These calculated values have been blurred a little, so none is exact

Task: estimate the approximate HSE06 result for Be on Ga's site next to O on As's site in zinc-blende GaAs.
Answer: binding energy when E_F lies at the valence band's top 0.91 eV

Q: What does approximate HSE06 give for the N_O-N_O complex in monoclinic HfO2 (remark: N_O–N_O(+6) may not be converged; the host may rearrange around N_O(+6); N_O(+6) may not be converged)?
A: The binding energy at E_F = the host's own trapped hole's level is -2.01 eV.